Machine-learning estimates, not calculations

According to ML-estimated HSE06, the first-neighbour pair formed by the Ba-on-Zn substitution and Hf at a site normally held by In in crystalline InGaZnO4, with Ga and Zn ordered in rows has a binding energy (positive if they attract) (between neutral defects) of 0.19 eV.

According to estimated HSE06, Y on the Sc sublattice directly beside the C-on-Sc substitution in cubic Sc2O3 has a binding energy of the pair in charge state -1 of 0.52 eV.

According to ML-HSE06, Na on Hf's site next to a vacancy of Hf in monoclinic HfO2 has a E_B (neutral) of 1.56 eV.

At the ML-hybrid DFT (HSE06) level, a defect pair of an oxygen monovacancy and vanadium in an interstitial position in alpha-Al₂O₃ shows an Eb for (V_O-vanadiumᵢ)⁴⁺ formed from V_O²⁺ + vanadiumᵢ²⁺ (positive = bound) of -0.97 eV.

According to ML-predicted HSE06, interstitially diffusing Pt in charge state +1 in rhombohedral YOF has a kinetic barrier to long-range diffusion of 1.55 eV.

At the surrogate HSE06 level, arsenic hopping via vacancies in ZnS (space group F-43m) (zinc-blende, on S's site, paired with a vacancy of S, charge -1) shows a diffusion barrier of 2.76 eV.

According to ML-predicted HSE06, an interstitial Be atom paired with Cl occupying one O site at nearest-neighbour distance in zircon, ZrSiO4 (remark: shallow levels aren't counted) has an energy of the +1/-1 transition above the valence band top of 5.64 eV.

At the ML-HSE06 level, the N_O substitutional defect paired with Fe at an interstitial site at nearest-neighbour distance in anatase TiO2 (remark: shallow levels aren't counted) shows a E_C − ε(+7/+1) of 1.75 eV.

At the ML-predicted HSE06 level, B at a site normally held by Mg and one La atom in place of a host Mg atom side by side in MgO (space group Fm-3m) (remark: shallow levels aren't counted) shows a transition level above valence band (+2/+1) of 5.25 eV.

At the ML-predicted HSE06 level, the 1NN complex of the Mn interstitial with the Mn_i defect in silicon shows an energy gain upon Mn_i(+1) + Mn_i(+1) → Mn_i–Mn_i(+2) of 0.77 eV.

According to surrogate HSE06, the Al_In-Ca_In complex in bixbyite In2O3 has a binding energy for Al_In(+1) + Ca_In(+1) → Al_In–Ca_In(+2) of 0.31 eV.

At the surrogate HSE06 level, a complex of gallium at a lanthanum site and a niobium atom occupying an aluminum site in rhombohedral LaAlO3 shows a charge-neutral pair binding energy of 0.66 eV.

According to ML-HSE06, a complex of substitutional phosphorus on the gallium sublattice and the gallium vacancy in wurtzite GaN (remark: shallow levels aren't counted) has a +2/+1 charge-state transition energy above the VBM of 0.46 eV.

According to ML-estimated HSE06, one As atom in place of a host In atom with Li at an interstitial site as its nearest neighbour in zinc-blende InP (remark: shallow levels aren't counted) has a transition level above valence band (+3/+2) of 0.22 eV.

According to estimated HSE06, a complex of a carbon atom occupying a sulfur site and a nickel interstitial in bulk 2H-MoS2 (remark: shallow levels aren't counted) has a transition level below conduction band (+1/0) of 1.4 eV.

At the ML-estimated HSE06 level, N in place of one S atom next to a Ti_W substitution in bulk 2H-WS2 shows a binding energy (positive if they attract) (N_S(0) + Ti_W(-1) → N_S–Ti_W(-1)) of 0.36 eV.

According to ML-predicted HSE06, Ta at a Hf site beside Fe in place of one Zr atom in HfZrO4 (space group Pc) (an ordered alloy) has a binding energy of the complex formed via Fe_Zr(-2) + Ta_Hf(+1) → Fe_Zr–Ta_Hf(-1) of 0.52 eV.

At the ML-predicted HSE06 level, an interstitial Ni atom paired with N on the C sublattice at nearest-neighbour distance in diamond (remark: shallow levels aren't counted) shows a -1/-2 charge-state transition energy above the VBM of 5.28 eV.

According to ML-estimated HSE06, Nb on W's site next to Ti on W's site in 2H-WSe2 (space group P63/mmc) has a binding energy, neutral complex from neutral partners of 0.06 eV.

According to estimated HSE06, an extra, interstitial Cu atom next to an extra, interstitial Li atom in quartz (SiO2) (space group P3221) has a binding energy of the complex formed via Cu_i(+2) + Li_i(+1) → Cu_i–Li_i(+3) of -1.48 eV.

According to ML-HSE06, a single Li interstitial immediately neighbouring one Zn atom in place of a host B atom in h-BN (space group P63/mmc) (remark: shallow levels aren't counted) has a +1/0 ionization level above the VBM of 0.53 eV.

According to ML-predicted HSE06, a single B atom replacing Al and one As atom in place of a host Al atom side by side in wurtzite AlN (space group P63mc) has a fixed-charge binding energy (q = 0) of 0.56 eV.

According to surrogate HSE06, substitutional Mg on the Ge site next to a single N interstitial in quartz-type GeO2 has a binding energy with pair and constituents neutral of 3.15 eV.

At the surrogate HSE06 level, the Na_i-Ni_i complex in Si2N2O (space group Cmc21) (remark: shallow levels aren't counted) shows a ε(+2/+1) above the valence band maximum of 1.55 eV.